Surrogate-model predictions for real and hypothetical materials

compound & symmetry & system & functional & remark & result \\
\hline
Ca2GdMoO6 & P21/c & - & ML-r²SCAN+U & - & me* 1.28 m_0 \\
LaRuSiN(100) slab & P4/nmm & - & ML-r2SCAN & - & adsorption energy E_ads of F at the r2SCAN level -2.34 eV \\
Au (100)/Ta4N5 (100) junction & - & - & ML-r²SCAN+rVV10 & this method failed a lab check & work of separation W_sep 2.21 J/m2 \\
amorphous Co76Ni12Hf12 & - & - & ML-r2SCAN & a learned potential made the glass; the modulus is about 15% above a fully relaxed glass's & Young modulus 150 GPa \\
TiCu2Al/Si (111) interface, with segregated Se & - & - & ML-r2SCAN & - & energy per unit interface area 0.60 J/m2 \\
ZnNbO3F & P-1 & - & ML-r2SCAN & - & ε∞ 3.78 \\
ZnCoAs2P2O8 & P42/m & at 300 kelvin & ML-r²SCAN+U & - & kL (no isotope scattering) 2.36 W m-1 K-1 \\
Ra2CaWO6 & P-1 & - & ML-r2SCAN & - & me* 0.86 m_0 \\